{"formula": "Mn7H17C14N", "sg": "P1", "xc": "ML-HSE06", "estimated band gap [eV]": 1.98}